Predictions of a model fitted to DFT for real and hypothetical materials (not simulated directly)

| compound | symmetry | case | method | remark | result |
|---|---|---|---|---|---|
| W$_{2}$BiLiO$_{8}$ | I$\bar{4}$ | - | ML-r2SCAN meta-GGA | - | ε$_{s}$ 32 |
| Be$_{3}$CdS$_{4}$ | R3m | neutral vacancy on the sulfur sublattice, S-rich | ML-r2SCAN meta-GGA | - | formation energy E$_{f}$ 2.0 eV |
| Ti$_{5}$KSe$_{8}$ | C2/m | (110)-oriented surface | ML-r2SCAN meta-GGA | - | surface energy γ 0.4 J m⁻² |
| MnKHP$_{3}$O$_{10}$ | C2/c | (110)-oriented surface | ML-r2SCAN meta-GGA | - | ionization potential (IP) 6.3 eV |
| In$_{0.75}$Al$_{0.25}$P$_{0.8125}$Sb$_{0.1875}$/Hg$_{0.3125}$Zn$_{0.6875}$S heterostructure, (110) orientation, at the in-plane lattice constant of Ge | - | - | ML-HSE06+SOC | this method failed a lab check | conduction band offset ΔE$_{c}$ (positive if lower in In$_{0.75}$Al$_{0.25}$P$_{0.8125}$Sb$_{0.1875}$) -0.4 eV |
| amorphous Si$_{54}$C$_{13}$N$_{17}$H$_{16}$ (2.526 g/cm3) | - | - | ML-r2SCAN+rVV10 | a learned potential made the glass | elastic modulus 157 GPa |
| Tl3TeO3F3 | R3m | - | ML-r2SCAN meta-GGA | - | r2SCAN-calculated ε$_{inf}$ 3.8 |
| CuZn(110) on O-ended PdCoO2(0001) (delafossite structure) | - | - | ML-r2SCAN+rVV10 | this method failed a lab check | ideal work of separation (W$_{sep}$) 2.9 J m⁻² |